Surrogate-model predictions for known or invented materials (not calculations)

A Mg-for-Si substitution in Ca7NbSi4O17F (space group Pc) was studied in ML-hybrid DFT (HSE06) (remark: further charges may be stable), where its charge-state transition level (0/−) referenced to the VBM equals 1.4 eV.
Within ML-r²SCAN+rVV10, monoclinic V2O5 (001) on top of hexagonal WSe2 (0001), fit 2 (remark: this method failed a lab check) is found to have a work per unit area to separate the interface into two free surfaces of 0.3 J m⁻².
Within ML-r²SCANh, Sc11O15N (space group P1) is found to have a high-frequency dielectric constant ε∞ of 4.2.
tetragonal HfSiS (001) on top of hexagonal GaN (10-10) was studied in ML-r²SCAN+rVV10 (remark: this method failed a lab check), where its work per unit area to separate the interface into two free surfaces equals 0.6 J m⁻².
Within ML-DFT (r2SCAN), amorphous Zr52Zn21Fe18W9 oxide (remark: a learned potential made the glass) is found to have a low-frequency dielectric constant of 20.
Within ML-DFT (r2SCAN), a Ta3V(0001) slab (space group R-3m) is found to have a work function φ of 3.9 eV.
Within ML-DFT (r2SCAN), a FeCo(100) slab (space group Fd-3m) is found to have a work function φ of 4.0 eV.
Within ML-DFT (r2SCAN), BaSn2(AsO4)2 (space group P21/c) is found to have a bulk modulus of 31 GPa.
Within ML-DFT (r2SCAN), a Lu2FeP3(12-32) slab (space group R-3m) is found to have a surface energy of 1.1 J m⁻².
Within ML-r²SCAN+rVV10, cubic YMg (110) on top of cubic ZnTe (110) (remark: this method failed a lab check) is found to have a work per unit area to separate the interface into two free surfaces of 1.6 J m⁻².
largely disordered Ba3Ir on a-Al2O3 was studied in ML-DFT (r2SCAN) (remark: a learned potential made the glass), where its unrelaxed work of separation equals 2.5 J m⁻².
non-crystalline P2O5-Al2O3-B2O3-TiO2 (22.3 mol% Al2O3, 16.5 mol% B2O3 and 5.8 mol% TiO2, balance P2O5) was studied in ML-r²SCAN+rVV10 (remark: a learned potential made the glass), where its elastic modulus equals 57 GPa.
Within ML-r²SCAN+rVV10, bilayer PbSb2S4 (remark: this method failed a lab check) is found to have an energy per unit area required to separate the layers of 0.29 J m⁻².
Within ML-DFT (r2SCAN), a-Fe46Ga8In10Si36 (remark: a learned potential made the glass; the modulus is about 15% above a fully relaxed glass's) is found to have an elastic modulus of 130 GPa.
NdAu2Ge2 (space group I4/mmm) was studied in ML-DFT (r2SCAN), where its formation energy equals -0.6 eV per atom.
La3HfAs4 (space group Cmmm) was studied in ML-r²SCAN+rVV10, where its formation energy equals -1.6 eV per atom.